Properties predicted by machine learning for materials that may not exist (not calculations)

Cs4Se3ClO11 (space group I4) by ML-HSE06 → predicted band-gap energy 3.06 eV
ScCrV₂O₆ (space group P1, no. 1) by ML-HSE06 → predicted band-gap energy 2.59 eV
CsKCaMgAs₂ (space group P1̄, no. 2) by ML-HSE06 with spin-orbit coupling → predicted band-gap energy 1.61 eV
Cs₂W₂O₇ (space group P2₁/c, no. 14) by ML-HSE06 → predicted band-gap energy 4.00 eV
Rb₂Cu₂UTe₄ (space group C2, no. 5) by ML-HSE06 → predicted band-gap energy 1.29 eV
Mg₇Mn₈ZnNi₈F₄₈ (space group C2/c, no. 15) by ML-HSE06 → predicted band-gap energy 4.84 eV
KYGe2Pb2Br12 (space group P-31c) by ML-HSE06 → predicted band-gap energy 3.77 eV
CdFeS₂ (space group P4̄m2, no. 115) by ML-HSE06 → predicted band-gap energy 2.47 eV
C6H12MgN6O10 (space group P-1) by ML-HSE06 → predicted band-gap energy 4.47 eV
RbGdP₄O₁₂ (space group P2₁/c, no. 14) by ML-HSE06 → predicted band-gap energy 7.50 eV
VPtNi (space group Cmmm, no. 65) by ML-HSE06 → predicted band-gap energy 0.00 eV
La₂GeHf₂O₃NTe (space group Pm, no. 6) by ML-HSE06 → predicted band-gap energy 0.00 eV
K3ScAg8HgF16 (space group P212121) by ML-HSE06 → predicted band-gap energy 2.46 eV
Ca₂NbClO₅ (space group Pmm2, no. 25) by ML-HSE06 → predicted band-gap energy 4.24 eV
Eu2H3Br (space group P-3m1) by ML-HSE06 → predicted band-gap energy 1.30 eV
Hf₃Zr₂Cu₅Sn₅O₂₅ (space group I2₁2₁2₁, no. 24) by ML-HSE06 → predicted band-gap energy 3.60 eV
Be₄TeS₃ (space group Pmn2₁, no. 31) by ML-HSE06+D3 → predicted band-gap energy 3.83 eV
K₂VSbSe₂S₃ (space group P4̄, no. 81) by ML-HSE06 → predicted band-gap energy 2.24 eV
CoVSe₄ (space group Pmn2₁, no. 31) by ML-HSE06 → predicted band-gap energy 0.00 eV
YInBr₃ (space group C2/m, no. 12) by ML-HSE06 → predicted band-gap energy 2.21 eV
CdSnS₂F (space group P4/nmm, no. 129) by ML-HSE06 → predicted band-gap energy 0.00 eV
CaGd₄O₇ (space group C2/m, no. 12) by ML-DD-RSH-CAM with spin-orbit coupling → predicted band-gap energy 5.97 eV
Hf₂ThMgSc₁₂N₁₆ (space group R3m, no. 160) by ML-HSE06 → predicted band-gap energy 0.00 eV
NaNb₃N₄ (space group P6₃/mmc, no. 194) by ML-HSE06 → predicted band-gap energy 0.00 eV
K₂NaNbO₄ (space group Pmmn, no. 59) by ML-HSE06 → predicted band-gap energy 5.64 eV
Be₂WO₄ (space group C2/c, no. 15) by ML-HSE06 → predicted band-gap energy 1.71 eV
Ba₆Te₅S (space group C2/m, no. 12) by ML-HSE06 → predicted band-gap energy 2.32 eV
RbEuMnSe₃ (space group P2₁/c, no. 14) by ML-HSE06 → predicted band-gap energy 0.21 eV
Sr₃MgGe₂ (space group Cmmm, no. 65) by ML-HSE06 → predicted band-gap energy 0.00 eV
KCuSnTe₃ (space group Cc, no. 9) by ML-GW (G0W0 from HSE06) → predicted band-gap energy 1.05 eV
P₄Se₅O₂₄ (space group Pbam, no. 55) by ML-GW (G0W0 from HSE06) → predicted band-gap energy 5.75 eV
Ag₂CdSnSe₂S₂ (space group C2, no. 5) by ML-HSE06 → predicted band-gap energy 1.05 eV